Task: estimate the ML-r²SCAN result for Cr2Zr2Ge2C (C2/m, no. 12).
Answer: bulk elastic modulus 134 GPa

Q: What does ML-r²SCAN give for the MoHgO3(001) surface (P-1, no. 2)?
A: The IP is 6.30 eV.